Estimates, from a fitted model

Columns: ML-estimated microhardness [GPa]; ML-estimated heat of formation [eV/at.]; ML-estimated compression modulus [gigapascals]; ML-estimated highest Raman-active frequency [meV]
EuSn6 (Pm-3m) is 0.91 -0.34 47.3 19
Co3Cr3Hf2C8 is 16.6 -0.25 256 100
ErFeSi is 7.4 -0.63 109 42
Sc4Cu12S13 is 2.79 -0.97 82 45
K1.24Bi0.76O3 is 1.65 -1.30 39.0 82
Hf0.67Zr0.33B2 is 19.9 -1.10 247 100
Ti0.81Nb0.19C is 31.3 -0.94 252 84
AlNi2.82Cu0.18 is 3.59 -0.41 173 44
Sm5La3O12 is 6.7 -3.77 133 69
IrNi7CoCr4 is 2.57 -0.06 201 35
Ti0.92Mo0.08C is 30.7 -0.93 248 84
Al4ZrSi4 is 5.5 -0.28 96 54
SiPd3 is 4.63 -0.62 181 41
Sb7Mo6 is 5.8 -0.11 128 33
ZrTiTaYHfC5 is 20.6 -0.89 211 89
MgBBiO4 is 6.1 -2.30 90 160
OsPPt is 9.6 -0.38 287 52
Sb4Sn3 is 1.04 -0.06 41.4 18
CaNiO2 is 6.8 -2.24 121 70
C6Ce is 19.9 -0.13 139 190
SnAgTb is 2.80 -0.61 72 21
HgS4Au (P2/c) is 1.43 -0.09 31.0 53
GaTiMnCo is 7.8 -0.43 158 35
ZrAg4Ge2 (R-3m) is 2.85 -0.22 105 28
HfTiIrFeTaC5 is 14.8 -0.47 266 98
NaSr is 0.277 -0.02 9.5 17
AlAgGe2Se4S2 is 2.91 -0.56 33.2 57
MgCsF3 is 2.14 -3.56 44.4 57
NaCoC4H12 is 1.64 -0.13 15.1 380
VAu2Al is 2.99 -0.24 154 31
AuPrSrS3 is 2.27 -1.80 57 36
LuF6 is 1.64 -2.37 17.1 97